Estimates for ideal, clean interfaces

[ML-r2SCAN+rVV10] ZrGe (001) [Pnma]/La (0001) [P6₃/mmc]: work of separation = 2.36 J m-2
[ML-r2SCAN+rVV10] TiAl₃ (001) [I4/mmm]/Cu₂ZnSnS₄ (100) [I-4] (remark: this method failed a lab check: work of separation): work of separation = 2.26 J m-2
[ML-r2SCAN+rVV10] CoPt (101) [P4/mmm]/Er (0001) [P6₃/mmc]: work of separation = 4.24 J m-2
[ML-r2SCAN+rVV10] ScF₃ (110) [Pm-3m]/PdSe₂ (001) [Pbca]: work of separation = 0.2 J m-2
[ML-r2SCAN+rVV10] F-43m GaAs(100) on Fm-3m AgCl(110): work of separation = 1.1 J m-2
[ML-r2SCAN+rVV10] Pm-3m Fe4N(110) on P-6m2 WC(10-10): work of separation = 4.95 J m-2
[ML-r2SCAN+rVV10] Pnma PtGe(011) on R-3m Sb2Te2Se(0001) (remark: this method failed a lab check: work of separation): work of separation = 0.42 J m-2
[ML-r2SCAN+rVV10] Ba(110) on C-ended Ti3AlC(001) (antiperovskite structure) (remark: this method has passed no lab check, and failed one on pairs that react): work of separation = 1.45 J m-2